# Machine-learning estimates (not calculations)

Crystal & Symmetry & System & Method & Result \\
\hline
SrSnO$_2$ & P2$_1$/m, #11 & - & ML-r2SCAN+rVV10 & direction-averaged phonon thermal conductivity of the isotopically pure crystal at 300 K from the Boltzmann transport equation with r2SCAN 5 W m-1 K-1 \\
Be$_4$GeSnSe$_4$ & R3m, #160 & temperature: 300 & ML-r2SCAN & direction-averaged phonon thermal conductivity of the isotopically pure crystal at 300 K from the Boltzmann transport equation with r2SCAN 36 W m-1 K-1 \\
SrSiAs$_2$ & I$\bar{4}$2d, #122 & temperature: 300 & ML-r2SCAN+rVV10 & direction-averaged phonon thermal conductivity of the isotopically pure crystal at 300 K from the Boltzmann transport equation with r2SCAN 1.2 W m-1 K-1 \\
K$_8$TiSb$_4$ & Fd$\bar{3}$m, #227 & at a temperature of 300 K & ML-r2SCAN+rVV10 & isotope-pure lattice thermal conductivity (LTC) 0.8 W m-1 K-1 \\
EuSr$_8$O$_{14}$ & Pbam, #55 & at a temperature of 300 K & ML-r2SCAN & isotope-pure lattice thermal conductivity (LTC) 3.1 W m-1 K-1 \\
Ca$_2$SbF & I$\bar{4}$2d, #122 & at a temperature of 300 K & ML-r2SCAN+rVV10 & isotope-pure lattice thermal conductivity (LTC) 1.5 W m-1 K-1 \\
BaAg$_2$SiO$_4$ & I$\bar{4}$2m, #121 & at a temperature of 300 K & ML-r2SCAN & isotope-pure lattice thermal conductivity (LTC) 1.4 W m-1 K-1 \\
K$_3$Ca$_3$GaP$_4$ & P6$_3$mc, #186 & at a temperature of 300 K & ML-r2SCAN+rVV10 & isotope-pure lattice thermal conductivity (LTC) 1.5 W m-1 K-1 \\
K$_2$Gd$_2$ZrO$_7$ & R$\bar{3}$c, #167 & at a temperature of 300 K & ML-r2SCAN & isotope-pure lattice thermal conductivity (LTC) 3.1 W m-1 K-1 \\
TlGe$_{52}$Bi & R3m, #160 & temperature: 300 & ML-r2SCAN+rVV10 & direction-averaged phonon thermal conductivity of the isotopically pure crystal at 300 K from the Boltzmann transport equation with r2SCAN 9 W m-1 K-1 \\
PtSnO4 & Pnma & at 300 K & ML-r2SCAN & isotope-pure lattice thermal conductivity (LTC) 37 W m-1 K-1 \\
CuAl$_2$Se$_3$I & P1, #1 & temperature: 300 & ML-r2SCAN & direction-averaged phonon thermal conductivity of the isotopically pure crystal at 300 K from the Boltzmann transport equation with r2SCAN 2.9 W m-1 K-1 \\
CsInTe$_2$ & I$\bar{4}$2d, #122 & - & ML-r2SCAN+rVV10 & direction-averaged phonon thermal conductivity of the isotopically pure crystal at 300 K from the Boltzmann transport equation with r2SCAN 0.5 W m-1 K-1 \\
H$_{23}$C$_{19}$N$_{16}$ & Pm, #6 & temperature: 300 & ML-r2SCAN & direction-averaged phonon thermal conductivity of the isotopically pure crystal at 300 K from the Boltzmann transport equation with r2SCAN 1.6 W m-1 K-1 \\
MnFe$_4$Te$_4$ & C2, #5 & at a temperature of 300 K & ML-r2SCAN & isotope-pure lattice thermal conductivity (LTC) 2.1 W m-1 K-1 \\
La7Ta3Ti3Zn4O28 & P-1 & at 300 K & ML-r2SCAN & isotope-pure lattice thermal conductivity (LTC) 2.4 W m-1 K-1 \\
KLi$_2$PS$_4$ & Cmm2, #35 & - & ML-r2SCAN+rVV10 & direction-averaged phonon thermal conductivity of the isotopically pure crystal at 300 K from the Boltzmann transport equation with r2SCAN 1.1 W m-1 K-1 \\
barium calcium carbonate & Pmc2$_1$, #26 & at a temperature of 300 K & ML-r2SCAN & isotope-pure lattice thermal conductivity (LTC) 1.2 W m-1 K-1 \\
La$_3$Al$_5$HfO$_{14}$ & P$\bar{3}$m1, #164 & - & ML-r2SCAN & direction-averaged phonon thermal conductivity of the isotopically pure crystal at 300 K from the Boltzmann transport equation with r2SCAN 4 W m-1 K-1 \\
Zn$_2$Ga$_2$Se$_7$S & Fmm2, #42 & - & ML-r2SCAN+rVV10 & direction-averaged phonon thermal conductivity of the isotopically pure crystal at 300 K from the Boltzmann transport equation with r2SCAN 2.4 W m-1 K-1 \\
InFe$_3$O$_6$ & Cm, #8 & - & ML-r2SCAN & direction-averaged phonon thermal conductivity of the isotopically pure crystal at 300 K from the Boltzmann transport equation with r2SCAN 5 W m-1 K-1 \\
HgGa$_2$Se$_3$ & P4/mmm, #123 & temperature: 300 & ML-r2SCAN & direction-averaged phonon thermal conductivity of the isotopically pure crystal at 300 K from the Boltzmann transport equation with r2SCAN 1.3 W m-1 K-1 \\
Li$_8$As$_2$Se & R$\bar{3}$m, #166 & at a temperature of 300 K & ML-r2SCAN+rVV10 & isotope-pure lattice thermal conductivity (LTC) 2.5 W m-1 K-1 \\
Cs$_3$Rb$_3$Al$_2$Te$_6$ & P2$_1$/c, #14 & at a temperature of 300 K & ML-r2SCAN & isotope-pure lattice thermal conductivity (LTC) 0.24 W m-1 K-1 \\